Machine-learning estimates, not calculations

| Crystal | Symmetry | Case | Functional | Long-range migration barrier [eV] |
|---|---|---|---|---|
| AlAs | F-43m | P_As–V_As complex [-1], zinc-blende | ML-predicted HSE06 | 2.5 |